Neural-network predictions for known or invented materials.

[ML-DFT (PBEsol)] Zn4Cd2SiS8 (P3m1): bulk elastic modulus = 62 GPa
[ML-r2SCAN meta-GGA] monoclinic Ni2Pd8Al (C2/m, #12): bulk elastic modulus = 179 GPa